Estimates, from a fitted model

Columns: ML-estimated band gap E_g [eV]; ML-estimated Debye temperature Θ_D [K]
Cu1.2Ni0.8O is 1.41 301
YCu0.4SiAg0.6S4 is 2.80 305
EuPCuSe4 is 1.84 190
CeFeP0.5As0.5O is 0.21 335
LuGa3Se6 is 2.23 219
Pb4V2Te6O21 (Fdd2, No. 43) is 3.05 245
Ag2ZnGeS4 is 2.54 254
Cs2SnI3.8Br2.2 is 1.56 103
RuSe1.9S0.06 is 0.90 403
Zr0.96Hf0.04S1.51Se0.49 (P-3m1, No. 164) is 1.53 256
RbCuSc3O6 is 2.42 478
Nd3Si2O8I (C2/c, No. 15) is 4.88 380
TeP is 1.15 195
Bi3NaSe5 is 0.41 171
ZnDyRbS3 is 3.27 237
Ba3.95Ca0.05As2.6 is 0.88 174